Surrogate-model predictions

formula; functional; work per unit area to separate the interface into two free surfaces [J m⁻²]
film of WTe2 (001) [Pmn21] on Cd (10-11) [P63/mmc]; ML-r²SCAN+rVV10; 0.73
film of TaB2 (10-11) [P6/mmm] on Ni3Ge (110) [Pm-3m]; ML-r²SCAN+rVV10; 4.36